Estimates, from a fitted model

For each compound: ML-estimated formation energy [eV/atom]; ML-estimated atomic volume Ω [Å³]; ML-estimated modulus of rigidity [gigapascals]
LiPSe3: -0.55 23.4 10.7
RhB3: -0.20 8.44 136
Ag2Ti3O7: -2.5 12.04 40.8
BeHgF4: -2.5 12.57 16.6
Na0.7Zn0.1Co0.9O2: -1.5 11.32 38.9
Y5Ag24 [I-43m]: -0.18 19.19 31.5
Ga25Ge9: -0.05 19.77 31.4
VBi5O10: -1.5 15.35 30.5
NiBi2O4: -1.3 14.70 30.3
KRuO2: -1.3 14.44 39.5
Cr0.81Ga1.19O3: -2.3 10.00 102
InRhO3: -1.4 11.08 76
GdCoS0.1O2.868: -2.6 11.51 65
MgSr2P2: -1.2 26.8 29.2
W2Ca3O7: -2.8 12.58 65
Tl2Ir [I4/mcm]: 0.12 21.5 30.2
CuAl2S: -0.52 17.04 43.1
Pt3Nb2S8: -0.74 19.78 21.7
SmPSe4: -1.0 26.8 16.2
Tm2Hg3I12: -0.8 41.3 6.2
Bi8Na2Se13 [P21/m]: -0.45 28.0 17.0
Mg2MnO4: -2.6 10.30 79
Li3KB3HF14: -3.0 11.90 10.1
RuCdO3: -1.2 11.53 61
Ca2PHO5: -2.9 11.75 39.9
DySe2: -1.7 22.5 38.5
Ce3N4: -1.6 15.66 65
SrCa2F6: -4.2 14.44 38.5
YSmO3 [Pnma]: -3.9 14.36 74
InRbCs2Br6: -1.7 38.5 6.5
Ag3Cr4NaO8: -1.8 11.65 54
RuCrSrO4F: -2.4 12.36 51